Machine-learning estimates for real and hypothetical materials (not first-principles results)

Within ML-r2SCAN, the KAlS$_2$ (102) surface (I$\bar{4}$2d) is found to have an estimated energy gap at the surface of 3.44 eV.
Within ML-r2SCAN, the ZnIrF$_6$ (0001) surface (R$\bar{3}$) is found to have an estimated energy gap at the surface of 0.20 eV.
The (001) surface of AcNiBi2AsO4 (Cmm2) was studied in ML-r2SCAN, where its estimated energy gap at the surface equals 0.67 eV.
the Cu$_3$(NbO$_4$)$_2$ (010) surface (P$\bar{1}$) was studied in ML-r2SCAN, where its estimated energy gap at the surface equals 0.77 eV.
Within ML-r2SCAN, the Sr(OCN)$_2$ (111) surface (C2/c) is found to have an estimated energy gap at the surface of 4.61 eV.
the MgBeTe$_2$ (11$\bar{2}$0) surface (R3m) was studied in ML-r2SCAN+rVV10, where its estimated energy gap at the surface equals 2.19 eV.
Within ML-r2SCAN+U, the Mg$_2$Ge$_3$O$_8$ (021) surface (C222) is found to have an estimated energy gap at the surface of 3.13 eV.
Within ML-r2SCAN, the C$_{16}$H$_{14}$INO (001) surface (P2$_1$) is found to have an estimated energy gap at the surface of 3.06 eV.
Within ML-r2SCAN+rVV10, the CsAuUSe$_3$ (011) surface (Cmcm) is found to have an estimated energy gap at the surface of 0.06 eV.
the bismuth(III) sulfide (10$\bar{1}$0) surface (P6$_3$mc) was studied in ML-r2SCAN+rVV10, where its estimated energy gap at the surface equals 1.09 eV.
Within ML-r2SCAN, the ZnAl$_2$SiO$_3$N$_2$ (001) surface (P2$_1$2$_1$2$_1$) is found to have an estimated energy gap at the surface of 3.09 eV.
The (100) surface of Ra5Bi3Br (I4/mcm) was studied in ML-r2SCAN+rVV10, where its estimated energy gap at the surface equals 0.52 eV.
the TiV$_4$O$_{12}$ (001) surface (C2) was studied in ML-r2SCAN, where its estimated energy gap at the surface equals 2.30 eV.
the K$_2$CuVTe$_4$ (111) surface (Fddd) was studied in ML-r2SCAN+rVV10, where its estimated energy gap at the surface equals 0.55 eV.
the SrH$_2$Cr$_2$O$_8$ (100) surface (P2$_1$/c) was studied in ML-r2SCAN, where its estimated energy gap at the surface equals 2.76 eV.
the Cu$_2$BeGeS$_4$ (110) surface (Pmn2$_1$) was studied in ML-r2SCAN, where its estimated energy gap at the surface equals 0.93 eV.
Within ML-r2SCAN, the (0001) surface of Lu2O2S (P-3m1) is found to have an estimated energy gap at the surface of 3.34 eV.
Within ML-r2SCAN, the (1-21) surface of Cu2Ca7O9 (P-1) is found to have an estimated energy gap at the surface of 0.88 eV.
the CaSnO$_2$Te (130) surface (Cmc2$_1$) was studied in ML-r2SCAN, where its estimated energy gap at the surface equals 0.58 eV.
the RuPS (10$\bar{2}$) surface (P2$_1$/c) was studied in ML-r2SCAN, where its estimated energy gap at the surface equals 0.09 eV.
Within ML-r2SCAN, monoclinic RaHfSb2O8 (31-4) (C2/m, No. 12) is found to have an estimated energy gap at the surface of 2.86 eV.
Within ML-r2SCAN, the Zr$_2$CrO$_4$(VO$_4$)$_2$ (211) surface (Pbcn) is found to have an estimated energy gap at the surface of 1.54 eV.
The (10-1) surface of Sr2LiReO6 (P21/c) was studied in ML-r2SCAN, where its estimated energy gap at the surface equals 1.83 eV.
the Y$_3$FeGaS$_7$ (10$\bar{1}$0) surface (P6$_3$) was studied in ML-r2SCAN, where its estimated energy gap at the surface equals 0.60 eV.
Within ML-r2SCAN, the TaGa$_{15}$B$_6$O$_{34}$ (101) surface (Cmcm) is found to have an estimated energy gap at the surface of 2.92 eV.
Within ML-r2SCAN, the Cs$_3$Sr$_2$CaF$_9$ (0001) surface (P$\bar{3}$m1) is found to have an estimated energy gap at the surface of 6.19 eV.
The (10-1) surface of Sr2GeO4 (P21/c) was studied in ML-r2SCAN, where its estimated energy gap at the surface equals 3.84 eV.
Within ML-r2SCAN, the CuZn$_2$YS$_4$ (11$\bar{2}$3) surface (R3c) is found to have an estimated energy gap at the surface of 1.53 eV.
the calcium manganate (10$\bar{1}$1) surface (P6$_3$/mmc) was studied in ML-r2SCAN+U, where its estimated energy gap at the surface equals 1.42 eV.
the Mn$_2$CrTeI$_5$ (011) surface (Pnma) was studied in ML-r2SCAN+rVV10, where its estimated energy gap at the surface equals 1.05 eV.
Within ML-r2SCAN, the Cu$_2$YSiTe$_2$S$_2$ (100) surface (C2) is found to have an estimated energy gap at the surface of 0.83 eV.
Within ML-r2SCAN, the scandium vanadate (112) surface (Cmcm) is found to have an estimated energy gap at the surface of 2.79 eV.